# Neural-network predictions for known or invented materials (not simulated directly)

[ML-r2SCAN with hybrid band edges] amorphous Sm0.8Ta0.2O1.7/GaN stack (remark: a learned potential made the glass; this method failed a lab check; 4f levels left out): conduction band offset (Sm0.8Ta0.2O1.7 relative to GaN) = 1.53 eV
[ML-r2SCAN with hybrid band edges] amorphous Ta0.8Sn0.2O2.4 on 4H-SiC (remark: a learned potential made the glass; this method failed a lab check): conduction band offset (Ta0.8Sn0.2O2.4 relative to 4H-SiC) = 0.23 eV
[ML-r2SCAN with hybrid band edges] amorphous Sm2S3/Ge stack (remark: a learned potential made the glass; this method failed a lab check; 4f levels left out): conduction band offset (Sm2S3 relative to Ge) = 1.52 eV
[ML-r2SCAN with hybrid band edges] amorphous Pu0.8Ga0.2Te1.9/Ge stack (remark: a learned potential made the glass; this method failed a lab check): conduction band offset (Pu0.8Ga0.2Te1.9 relative to Ge) = 1.59 eV
[ML-r2SCAN with hybrid band edges] amorphous Ta0.7Tm0.3O2.2 on 4H-SiC (remark: a learned potential made the glass; this method failed a lab check; 4f levels left out): conduction band offset (Ta0.7Tm0.3O2.2 relative to 4H-SiC) = 0.34 eV
[ML-r2SCAN with hybrid band edges] amorphous Mg0.6Hf0.4O0.85N0.37/4H-SiC stack (remark: a learned potential made the glass; this method failed a lab check): conduction band offset (Mg0.6Hf0.4O0.85N0.37 relative to 4H-SiC) = 0.01 eV
[ML-r2SCAN with hybrid band edges] amorphous AlHoO3 on monolayer MoS2 (remark: a learned potential made the glass; this method failed a lab check; 4f levels left out): conduction band offset (AlHoO3 relative to MoS2) = 3.10 eV
[ML-r2SCAN with hybrid band edges] amorphous Al0.5B0.5O0.91N0.39/GaN stack (remark: a learned potential made the glass; this method failed a lab check): conduction band offset (Al0.5B0.5O0.91N0.39 relative to GaN) = 3.27 eV
[ML-r2SCAN with hybrid band edges] amorphous In0.6Hf0.4O1.7 on GaSb (remark: a learned potential made the glass; this method failed a lab check): conduction band offset (In0.6Hf0.4O1.7 relative to GaSb) = 0.14 eV
[ML-r2SCAN with hybrid band edges] amorphous B0.6Hf0.4O1.7 on InGaAs2 (remark: a learned potential made the glass; this method failed a lab check): conduction band offset (B0.6Hf0.4O1.7 relative to InGaAs2) = 3.77 eV
[ML-r2SCAN with hybrid band edges] amorphous LuO1.09N0.27/1L-WS2 stack (remark: a learned potential made the glass; this method failed a lab check): conduction band offset (Lu1O1.09N0.27 relative to WS2) = 2.49 eV
[ML-r2SCAN with hybrid band edges] amorphous SrO/InGaAs2 stack (remark: a learned potential made the glass; this method failed a lab check): conduction band offset (SrO relative to InGaAs2) = 1.82 eV
[ML-r2SCAN with hybrid band edges] amorphous Y0.8Hf0.2O1.6 on monolayer MoSe2 (remark: a learned potential made the glass; this method failed a lab check): conduction band offset (Y0.8Hf0.2O1.6 relative to MoSe2) = 2.96 eV
[ML-r2SCAN with hybrid band edges] amorphous P0.8Hf0.2O2.4/4H-SiC stack (remark: a learned potential made the glass; this method failed a lab check): conduction band offset (P0.8Hf0.2O2.4 relative to 4H-SiC) = 4.10 eV
[ML-r2SCAN with hybrid band edges] amorphous Y0.8Ca0.2O1.4/GaN stack (remark: a learned potential made the glass; this method failed a lab check): conduction band offset (Y0.8Ca0.2O1.4 relative to GaN) = 1.37 eV
[ML-r2SCAN with hybrid band edges] amorphous Ta0.9Si0.1O2.45/1L-WSe2 stack (remark: a learned potential made the glass; this method failed a lab check): conduction band offset (Ta0.9Si0.1O2.45 relative to WSe2) = 0.25 eV